crystal & symmetry & case & theory & defect formation energy [eV] \\
\hline
IrFeO$_{4}$ & Cmmm & neutral O-site vacancy (V$_\text{O}$), oxygen chemical potential at its upper limit & ML-r2SCAN & 2.89 \\